Machine-learning estimates, not calculations

formula & case & functional & binding energy for E_F pinned at mid-gap [eV] \\
\hline
monoclinic HfO2 & Lu_Hf-Be_i complex & ML-estimated HSE06 & 0.67 \\